Machine-learning estimates, not calculations

cubic Nb₃Sn (110) on a cubic Al (110) substrate | surrogate r2SCAN+rVV10 | work of separation per unit area 4.34 J m-2